Estimates, from a fitted model

Each compound, then its ML-estimated lattice constant a [nm]
Ti₄.₈₅₈₆Zr₀.₂₀₂₄Ge₂.₄₇₇Al₀.₄₆₂ (P6₃/mcm), 0.766
BaSn₂.₇₄In₀.₂₆ (P6₃/mmc), 0.809
Na₂BaNb₄O₁₂ (P4/nbm), 0.5975
K₃V₂Br₉ (P6₃/mmc), 0.701
TaOsSb (F4̄3m), 0.6119
Ni₂W₃N (P4₁32), 0.714
In₂Ni₂.₂₅Rh₀.₈Se₀.₆₂S₁.₃₂ (R3̄m), 0.5405
HoAg₄.₈Ga₇.₂ (I4/mmm), 0.928
K₂Zn₃SiSb₄ (I4/mmm), 0.5030
TbB₂Rh₂ (I4/mmm), 0.3917
Pd₀.₃Rh₀.₇F (R3m), 0.4920
CsW₃I₇ (P3̄1c), 1.106
H₆VO₅I (F4̄3m), 0.902
Ca(AsGa)₂ (I4/mmm), 0.4029
CsC₆ (P6/mmm), 0.4804
ZnHg(TeCN)4 (I-4), 1.123